Surrogate-model predictions for real and hypothetical materials (not calculations):

According to ML-r2SCAN and HSE06, Gd2CuB4O10 in P21/c, No. 14 has an optical dielectric constant of 3.53.

According to ML-r2SCAN meta-GGA, BiScSe3 in P21/m has an electronic part of the relative permittivity at the r²SCAN level of 9.9.

At the ML-r2SCAN meta-GGA level, K3RbAlBi3S8 in Iba2, No. 45 shows an electronic part of the relative permittivity at the r²SCAN level of 6.06.

According to ML-HSE06 hybrid DFT, Cs2Sr2S3 in R-3m, No. 166 has an optical dielectric constant of 3.66.

At the ML-r2SCAN meta-GGA level, CaZnSi2As4 in I-4 shows an electronic part of the relative permittivity at the r²SCAN level of 10.7.

At the ML-r2SCAN and r2SCAN+rVV10 level, Mg2Ga2Te4S in P-3m1, No. 164 shows an optical dielectric constant of 7.87.

According to ML-r2SCAN+U and HSE06, FeCrF4 in P21/c, No. 14 has an optical dielectric constant of 2.42.

According to ML-r2SCAN meta-GGA, PbAg2O2 in I41/amd, No. 141 has an optical dielectric constant of 6.86.

At the ML-r2SCAN meta-GGA level, NaCdSbS3 in C2/c, No. 15 shows an electronic part of the relative permittivity at the r²SCAN level of 6.18.

According to ML-r2SCAN meta-GGA, Ca3Sn8P14 in P21/c, No. 14 has an optical dielectric constant of 11.3.

At the ML-HSE06, on the structure from r2SCAN+rVV10 level, FrSnBMo2O7 in P3m1, No. 156 shows an ion-clamped dielectric constant from the HSE06 hybrid functional of 4.09.

According to ML-HSE06, on the structure from r2SCAN+U, MgTi11O20 in C2221, No. 20 has an optical dielectric constant of 5.37.

At the ML-r2SCAN+U and HSE06 level, Mn3B2Sb4F24 in P1, No. 1 shows an optical dielectric constant of 2.29.

According to ML-HSE06 hybrid DFT, GaP4HO3F22 in R3m, No. 160 has an optical dielectric constant of 1.86.

At the ML-HSE06 hybrid DFT level, YSi2P3Se6 in P1 shows an optical dielectric constant of 6.72.

According to ML-r2SCAN meta-GGA, RhSnNbO6 in P42nm, No. 102 has an electronic part of the relative permittivity at the r²SCAN level of 6.49.

According to ML-HSE06 hybrid DFT, MgCu7Si4Ge4O24 in Cm, No. 8 has an optical dielectric constant of 3.08.

At the ML-HSE06 hybrid DFT level, CuGaSbO5 in C2/c, No. 15 shows an optical dielectric constant of 3.79.

According to ML-r2SCAN meta-GGA, bismuth phosphate (BiPO4) in C2221, No. 20 has an optical dielectric constant of 3.88.

According to ML-r2SCAN+U, SrNb2O6 in C2/m has an optical dielectric constant of 3.89.

According to ML-HSE06 hybrid DFT, C23H32O6 in P1, No. 1 has an optical dielectric constant of 2.46.

According to ML-r2SCAN and r2SCAN+rVV10, Sr6Sb3As in P-3 has an optical dielectric constant of 7.42.

According to ML-HSEsol, LaSi2HgAs4P6 in Cmc21, No. 36 has an optical dielectric constant of 10.6.

According to ML-HSE06 hybrid DFT, Ba2PtZrO6 in Fm-3m, No. 225 has an optical dielectric constant of 5.06.

At the ML-HSE06 hybrid DFT level, Ca4CuTcNiO9 in Pna21, No. 33 shows an optical dielectric constant of 5.01.

According to ML-r2SCAN and r2SCAN+rVV10, Cs4Ce2PO3F11 in Pnma, No. 62 has an optical dielectric constant of 2.43.

At the ML-r2SCAN and HSE06 level, SrTi(PO4)2 in C2/m shows an optical dielectric constant of 3.10.

At the ML-HSE06 hybrid DFT level, Bi2Si2O7 in P21/c, No. 14 shows an optical dielectric constant of 3.70.

According to ML-r2SCAN meta-GGA, Cd4BeSe5 in I-4 has an electronic part of the relative permittivity at the r²SCAN level of 6.39.

According to ML-HSE06 hybrid DFT, Li3AlF6 in P21/c has an optical dielectric constant of 1.93.

At the ML-HSE06 hybrid DFT level, AgSc5S8 in F-43m, No. 216 shows an optical dielectric constant of 6.00.

According to ML-DFT (PBEsol), Rb3AcNb2O8 in P-3m1, No. 164 has an optical dielectric constant of 3.11.